{"formula": "amorphous Si1O1.45N0.36 on InP", "xc": "ML-r²SCAN with hybrid band edges", "remark": "a learned potential made the glass; this method failed a lab check", "conduction band offset (Si1O1.45N0.36 minus InP) [eV]": 4.09}